1. W3ZrN4 (P63/mmc): ML-r²SCAN formation energy -0.60 eV per atom
2. Na2PbP4O12 (I-4): ML-r²SCAN electron band mass 2.05 m0
3. pyrite-type SiN2, Cs dopant on a N site (CsN): ML-HSE (remark: further charges may be stable) acceptor ionization energy (−/0) 2.98 eV
4. single-layer MoSe2 in contact with Zn(10-10): ML-r2SCAN+rVV10 with HSE06 band edges (remark: this method failed a lab check) electron barrier height 0.71 eV
5. Pd2AsSe3 (C2/m), (001) surface plane: ML-r²SCAN WF 5.25 eV
6. Al3V2Fe8Ge2C (C2/m): ML-r2SCAN+rVV10 formation energy -0.14 eV per atom
7. YTiNbO6 (Pna21): ML-HSE ε_inf 4.85
8. Y2ZnIr2Pd (P4/mmm), (001) surface plane: ML-GGA-PBEsol specific surface energy 1.51 J m⁻²
9. Sc2Sb2AsIr (Pm): ML-r²SCAN estimated VBM–CBM gap 0.00 eV
10. BaGe4S8 (C2/m): ML-r²SCAN ε_s 10.8
11. SrCuO2 (C2/m), (110) surface plane: ML-r²SCAN specific surface energy 0.86 J m⁻²
12. OsPt5Te8 (F-43m), (111) surface plane: ML-r²SCAN specific surface energy 0.49 J m⁻²